Machine-learning estimates, not calculations

* Pb(111)/Zr-terminated ZrB₂(0001) (aluminium diboride type): ML-estimated r2SCAN+rVV10 (remark: this method has passed no lab check, and failed one on pairs that react) ideal work of separation 2.59 J m-2
* NbIr₃(110) grown on BiO₂(100): ML-estimated r2SCAN+rVV10 (remark: this method failed a lab check: work of separation) ideal work of separation 3.33 J m-2
* CuAu₃(111) grown on V₃B₄(001): ML-estimated r2SCAN+rVV10 ideal work of separation 3.58 J m-2
* LaOF(001) grown on Ba₂CaWO₆(110): ML-estimated r2SCAN+rVV10 ideal work of separation 1.3 J m-2
* VNi₃(112) grown on NiSi(011): ML-estimated r2SCAN+rVV10 ideal work of separation 4.03 J m-2
* CrO₂(110) grown on InSb(110): ML-estimated r2SCAN+rVV10 (remark: this method failed a lab check: work of separation) ideal work of separation 1.35 J m-2
* I4/mcm Co2B(110) on Fddd TiSi2(001): ML-estimated r2SCAN+rVV10 ideal work of separation 4.68 J m-2
* Ta₂C(0001) grown on CuBSe₂(101): ML-estimated r2SCAN+rVV10 (remark: this method failed a lab check: work of separation) ideal work of separation 2.76 J m-2
* P2/c ScTaO4(110) on F-43m GaSb(110): ML-estimated r2SCAN+rVV10 ideal work of separation 0.47 J m-2
* P42/nmc ZrO2(001) on P4/mmm TlAlF4(001): ML-estimated r2SCAN+rVV10 ideal work of separation 0.35 J m-2
* PtSi(100) grown on NaYS₂(0001): ML-estimated r2SCAN+rVV10 (remark: this method failed a lab check: work of separation) ideal work of separation 0.82 J m-2
* P-6m2 WN(0001) on I4/mmm NbGa3(101): ML-estimated r2SCAN+rVV10 ideal work of separation 4.61 J m-2
* Ru₇B₃(101̄0) grown on Ar(100): ML-estimated r2SCAN+rVV10 (remark: this method failed a lab check: work of separation) ideal work of separation 0.21 J m-2
* Fm-3m Cu(100) on Fd-3m Lu2Ti2O7(100): ML-estimated r2SCAN+rVV10 (remark: this method failed a lab check: work of separation) ideal work of separation 0.92 J m-2
* NdTe(100) grown on WB(001): ML-estimated r2SCAN+rVV10 ideal work of separation 2.02 J m-2
* RuAl(110)/Ta-terminated Ta₂N(101̄1) (ε-Fe2N type): ML-estimated r2SCAN+rVV10 (remark: this method has passed no lab check, and failed one on pairs that react) ideal work of separation 4.57 J m-2
* FePt(100) grown on B₆O(101̄1): ML-estimated r2SCAN+rVV10 (remark: this method failed a lab check: work of separation) ideal work of separation 2.86 J m-2
* MoSe₂(0001) grown on RbPrSe₂(0001): ML-estimated r2SCAN+rVV10 ideal work of separation 0.3 J m-2
* Pm-3m ScPt3(111) on P63/mmc Hf(0001): ML-estimated r2SCAN+rVV10 ideal work of separation 5.04 J m-2
* Pm-3m Ni3Si(100) on Pa-3 FeS2(100): ML-estimated r2SCAN+rVV10 (remark: this method failed a lab check: work of separation) ideal work of separation 2.97 J m-2
* Mg(0001) on C-ended Ti3AlC(111) (antiperovskite structure): ML-estimated r2SCAN+rVV10 (remark: this method has passed no lab check, and failed one on pairs that react) ideal work of separation 2.53 J m-2
* Pmmn Ag3Sn(001) on R-3m Bi(01-12): ML-estimated r2SCAN+rVV10 ideal work of separation 0.94 J m-2
* Mg(0001) grown on α-W(111): ML-estimated r2SCAN+rVV10 ideal work of separation 2.85 J m-2
* Fm-3m VN(100) on I4/mmm TiGa3(112): ML-estimated r2SCAN+rVV10 ideal work of separation 1.58 J m-2
* Immm V3B4(001) on Pnnm PtGe2(110): ML-estimated r2SCAN+rVV10 ideal work of separation 3.58 J m-2
* C2/m Ga4GeO8(001) on Pnnm CaCl2(010): ML-estimated r2SCAN+rVV10 ideal work of separation 0.66 J m-2
* Be(101̄1) grown on Zr₂Si(101): ML-estimated r2SCAN+rVV10 ideal work of separation 3.18 J m-2
* Ru₅Si₃(010) grown on Cu₂HgGeS₄(001): ML-estimated r2SCAN+rVV10 (remark: this method failed a lab check: work of separation) ideal work of separation 1.58 J m-2
* ThNiSn(110) grown on Rb₂S₅(001): ML-estimated r2SCAN+rVV10 ideal work of separation 2.2 J m-2
* LiRhO₂(101̄4) grown on ScPO₄(110): ML-estimated r2SCAN+rVV10 ideal work of separation 0.95 J m-2
* MnBi(101̄0) grown on ZrSi₂(021): ML-estimated r2SCAN+rVV10 ideal work of separation 1.37 J m-2
* TiSi₂(010) [Cmcm] grown on TbHg(111): ML-estimated r2SCAN+rVV10 ideal work of separation 2.78 J m-2